| compound | space group | system | functional | remark | result |
|---|---|---|---|---|---|
| amorphous silicon yttrium lanthanum oxynitride (Si0.55Y0.34La0.11O0.963N0.542) | - | - | ML-r2SCAN meta-GGA | a learned potential made the glass | predicted gap with tail states 3.38 eV |
| BaPdHfO6 | P312 | - | ML-r2SCAN meta-GGA | - | E_f -2.02 eV/atom |
| RuCuSn4 | I4/mcm | - | ML-r2SCAN meta-GGA | - | electron-phonon resistivity at 300 K 37.6 μΩ·cm |
| Si5H10C5Br4N6 | Pbcn | - | ML-r2SCAN+rVV10 | - | shear modulus 7.4 GPa |
| gallium antimonide/Zn0.1875Mg0.8125Te grown on InAs0.625P0.375(001) | - | - | ML-HSE06+SOC | this method failed a lab check | conduction band step from GaSb to Zn0.1875Mg0.8125Te 0.57 eV |
| Li2MnSiSe4 | Pmn21 | - | ML-r2SCAN+rVV10 | - | r2SCAN-BTE orientationally averaged lattice thermal conductivity at 300 K in the isotopically pure limit 4.8 W/(m·K) |
| BNi3Si4 | P21/m | (100) surface | ML-r2SCAN meta-GGA | - | WF 4.90 eV |
| Hf44PtB90 | Cmmm | (010) surface | ML-r2SCAN meta-GGA | - | WF 4.43 eV |
| NaInGeS4 | P21 | - | ML-r2SCAN+rVV10 | without LO-TO splitting | top zone-centre optical mode 423 cm⁻¹ |
| amorphous hafnium yttrium aluminum oxynitride (Hf0.66Y0.23Al0.11O0.953N0.584) | - | - | ML-r2SCAN with HSE06's shift | a learned potential made the glass; this method failed a lab check | predicted E_Tauc 3.56 eV |
| thallium iodide (111) grown on cadmium telluride (110) | - | - | ML-r2SCAN+rVV10 | this method failed a lab check | interface separation energy 0.34 J m⁻² |
| Cd2Sn7 | P-43m | - | ML-r2SCAN, quasi-harmonic to first order | - | direction-averaged linear expansion coefficient α_L(300 K) computed with the r2SCAN functional 9.8 ppm/°C |
| Mg3NF3 | P21/c | - | ML-r2SCAN+rVV10 | - | E_f -2.84 eV/atom |
| Ca2InPaO6 | P21/c | (10-1) surface | ML-r2SCAN meta-GGA | - | ionisation energy 5.82 eV |
| Zr6FeAl2 contact on germanium (100) | - | - | ML-r2SCAN with HSE06 band edges | this method failed a lab check | electron barrier height 0.41 eV |
| a-Al0.54Hf0.32Y0.14Ox | - | - | ML-r2SCAN+rVV10 | a learned potential made the glass | ρ 5.87 g/cm³ |
| ThHfO4 | C2/c | - | ML-HSE06 hybrid DFT | - | predicted electronic band gap 6.05 eV |
| S3(BeO4)2·8H2O | C2/m | - | ML-r2SCAN+rVV10 | - | shear modulus 12.8 GPa |
| BeZnTeS | P3m1 | (11-20) surface | ML-r2SCAN+rVV10 | - | specific surface energy 0.45 J m⁻² |
| ScIr2Si2 | P4/nmm | - | ML-r2SCAN meta-GGA | - | shear modulus 56 GPa |
| La3Al5O12 | P63/mcm | - | ML-r2SCAN meta-GGA | without LO-TO splitting | top zone-centre optical mode 867 cm⁻¹ |
| Sr0.5Pb0.5Zr0.75Ti0.25O3/LaSc0.75Y0.25O3 grown on LaAlO3(001) | - | - | an ML model of a dielectric-dependent hybrid+SOC | this method failed a lab check | conduction band step from Sr0.5Pb0.5Zr0.75Ti0.25O3 to LaSc0.75Y0.25O3 2.03 eV |
| post-perovskite CaPtO3 | - | - | ML-G0W0 with spin-orbit coupling | - | predicted electronic band gap 3.09 eV |
| Ce8As9S7 | Cmme | (201) surface | an ML model of the study of adsorption in HSE06+D4 (starting from r2SCAN's structures) | - | ΔE_ads(CO) at the HSE06-D4 level -0.73 eV |